Estimates, from a fitted model

Columns: ML-estimated lattice thermal conductivity κ_L [W/m·K]; ML-estimated compression modulus [GPa]; ML-estimated atomic volume [Å³]
Sc(AgTe)3, 0.446 43.7 25.7
As$_{7}$FeGe$_{3}$Zn$_{3}$, 4.82 67 21.3
EuAgS$_{2}$ (I$\bar{4}$2d), 0.94 64 22.1
Ru$_{2}$SnTi, 8.2 221 15.08
FeNd2Te, 2.80 52 26.8
OSeSi, 4.92 19.7 21.9
Ca$_{8}$Ge$_{3}$Sn$_{5}$, 2.06 45.1 28.3
CaNTe2O9 (Pna21), 1.39 46.6 13.88
Ta2VAg (R3m), 9.0 185 16.80
NbIrSe3 (Pnma), 5.6 57 20.4
GeTeS, 2.15 20.1 28.3
Al$_{3}$Os, 5.5 145 15.64
Mg2Co0.15Ni0.85, 3.14 68 17.48
Ce$_{0.8645}$La$_{0.0455}$Fe$_{4}$Sb$_{11.97}$, 1.52 89 22.3
Cu$_{2}$SbTeS$_{2}$, 2.09 57 22.4
CdErCsSe$_{3}$ (Cmcm), 1.10 25.2 30.8
SrNi2Sb2, 2.68 62 20.9
K1.96Cs0.04AgSb, 0.67 17.6 34.1
Zn0.23Cd0.77Se, 4.51 55 26.8
Sr$_{0.94}$Fe$_{3.2}$Ru$_{0.8}$Sb$_{12.08}$, 1.56 91 23.0
La$_{0.92}$Tb$_{0.08}$Mn$_{0.93}$Sb$_{2}$, 1.76 60 26.3
Hg$_{2}$Cd$_{3}$S$_{4}$Te, 0.83 55 26.6
Zr$_{0.5}$Hf$_{0.5}$Ni$_{2}$Sn, 2.33 147 15.35
In$_{0.06}$B$_{0.94}$Se, 26.5 36.2 17.81